According to ML-r2SCAN meta-GGA, PrMnGe (space group P4/nmm) has a hyperbolic spectral bandwidth Δ(ħω) of 0.000 eV.
At the ML-r2SCAN meta-GGA level, Sc4CuZn (space group P4/mmm) shows a hyperbolic spectral bandwidth Δ(ħω) of 0.000 eV.